A machine-learned model estimated all of the following values to approximate the stated functional; they are not calculations or measurements. Some random noise has been added.

Going by estimated HSE06, the stepwise interstitial binding energy for O at an interstitial site held at the C2V cluster in Ge (remark: all defects neutral) should be 2.2 eV.
We consider an interstitial Na atom at the interface of Si(001) with an overlayer of Pt5Ga3 (remark: an idealized interface), for which the estimated r2SCAN solute segregation energy (energy with the dopant at its preferred interface site less that with it in the semiconductor) is about -1.9 eV.
Property: total binding energy (neutral cluster relative to all its separate neutral parts, positive if bound); system: a single As3AlV defect in silicon; estimated HSE06 value: about 6.46 eV.
The value we adopt for the estimated HSE06 binding energy (drop in energy from two distant neutral defects to one neutral pair) of Nb at a site normally held by B immediately neighbouring one Br atom in place of a host N atom in BN (F-43m) is about -0.3 eV.
The estimated HSE06 data give the pair stabilization energy (energy saved by combining two neutral defects into a neutral complex) for the Br_Ge substitutional defect directly beside substitutional Ba on the Ge site in germanium as 3.0 eV.
The estimated r2SCAN+rVV10 data give the relaxed film-substrate work of separation for the Ba(110)/TaN-ended ε-Fe2N-type Ta2N(10-11) interface after the addition of a sheet density of 1.3e15 N atoms per cm² (remark: this method has passed no lab check, and failed one on pairs that react) as 2.0 J/m2.
Here the separation energy per unit area (after relaxation, impurity kept on the side that minimizes the energy) for a film of Sn(100) on Mo-ended Mo2B(001) (CuAl2 structure) with S at a dose of 8.7e14 cm^-2 at the interface (remark: not checked against measurements) is given by estimated r2SCAN as 0.1 J/m².
